Estimates for ideal, clean interfaces

Task: estimate the ML-estimated r2SCAN+rVV10 result for monoclinic CuNbO3 (021) on a rhombohedral CaMgC2O6 (10-14) substrate.
Answer: work of separation 0.72 J m⁻²

Q: What does ML-estimated r2SCAN+rVV10 give for Cr (110) deposited on KTaO3 (110) (remark: this method failed a lab check: a work of adhesion's change between two substrates)?
A: The work of separation is 1.89 J m⁻².

Q: What does ML-estimated r2SCAN+rVV10 give for Pm-3m CuAu3(111) on Pnnm CrB4(001)?
A: The work of separation is 2.79 J m⁻².

Task: estimate the ML-estimated r2SCAN+rVV10 result for orthorhombic ZnCl2 (100) on a trigonal CaZn2As2 (0001) substrate.
Answer: work of separation 0.67 J m⁻²

Q: What does ML-estimated r2SCAN+rVV10 give for hexagonal TaB2 (0001) on a tetragonal Si3Ge (112) [diamond structure (110)] substrate (remark: this method failed a lab check: work of separation)?
A: The work of separation is 4.09 J m⁻².

Q: What does ML-estimated r2SCAN+rVV10 give for orthorhombic CaTi2O4 (001) on a TaN (10-10) [P-62m] substrate?
A: The work of separation is 3.07 J m⁻².

Q: What does ML-estimated r2SCAN+rVV10 give for cubic TmAu (110) on a cubic BN (100) substrate (remark: this method failed a lab check: work of separation)?
A: The work of separation is 2.63 J m⁻².

Task: estimate the ML-estimated r2SCAN+rVV10 result for Au (111) deposited on OsB2 (110) (remark: this method has passed no lab check, and failed one on pairs that react).
Answer: work of separation 2.42 J m⁻²

Q: What does ML-estimated r2SCAN+rVV10 give for cubic ErMg (100) on a hexagonal Re (10-10) substrate?
A: The work of separation is 3.63 J m⁻².

Q: What does ML-estimated r2SCAN+rVV10 give for orthorhombic Cu3Ge (001) on a cubic YbIn (100) substrate?
A: The work of separation is 2.25 J m⁻².

Q: What does ML-estimated r2SCAN+rVV10 give for hexagonal TaS2 (0001) on a tetragonal Sr2TiO4 (001) substrate (remark: this method failed a lab check: work of separation)?
A: The work of separation is 0.62 J m⁻².

Task: estimate the ML-estimated r2SCAN+rVV10 result for trigonal BaSb2O6 (10-12) on an orthorhombic CsS (101) substrate.
Answer: work of separation 0.62 J m⁻²

Task: estimate the ML-estimated r2SCAN+rVV10 result for cubic HoRh (110) on a hexagonal NbN (10-10) substrate.
Answer: work of separation 2.93 J m⁻²

Q: What does ML-estimated r2SCAN+rVV10 give for hexagonal Ti3AlC2 (0001) on a hexagonal ScB2 (11-20) substrate?
A: The work of separation is 4.13 J m⁻².

Task: estimate the ML-estimated r2SCAN+rVV10 result for monoclinic ZrTe3 (10-1) on a cubic Au (100) substrate.
Answer: work of separation 1.2 J m⁻²

Task: estimate the ML-estimated r2SCAN+rVV10 result for Nb (110) deposited on ZnO (10−10) (remark: this method failed a lab check: a work of adhesion's change between two substrates).
Answer: work of separation 2.57 J m⁻²

Q: What does ML-estimated r2SCAN+rVV10 give for tetragonal CrO2 (110) on a cubic Al (110) substrate?
A: The work of separation is 3.21 J m⁻².

Q: What does ML-estimated r2SCAN+rVV10 give for hexagonal Tb (10-11) on a TiO2 (101) [I41/amd] substrate (remark: this method failed a lab check: work of separation)?
A: The work of separation is 2.74 J m⁻².

Task: estimate the ML-estimated r2SCAN+rVV10 result for hexagonal RhTe (10-10) on an orthorhombic GdScO3 (001) substrate (remark: this method failed a lab check: work of separation).
Answer: work of separation 0.87 J m⁻²

Task: estimate the ML-estimated r2SCAN+rVV10 result for Fm-3m Li3Sb(111) on R-3m TlBiTe2(0001).
Answer: work of separation 0.66 J m⁻²

Task: estimate the ML-estimated r2SCAN+rVV10 result for I4/mcm Ta2Si(101) on P31c Ge3N4(10-10) (remark: this method failed a lab check: work of separation).
Answer: work of separation 4.14 J m⁻²

Q: What does ML-estimated r2SCAN+rVV10 give for trigonal PtTe2 (0001) on a rhombohedral BaGeF6 (11-20) substrate (remark: this method failed a lab check: work of separation)?
A: The work of separation is 0.21 J m⁻².

Q: What does ML-estimated r2SCAN+rVV10 give for Os (0001) deposited on B-terminated VB2 (0001) (remark: this method has passed no lab check, and failed one on pairs that react)?
A: The work of separation is 4.61 J m⁻².

Q: What does ML-estimated r2SCAN+rVV10 give for trigonal Ni2In3 (0001) on a hexagonal CuS (0001) substrate?
A: The work of separation is 1.41 J m⁻².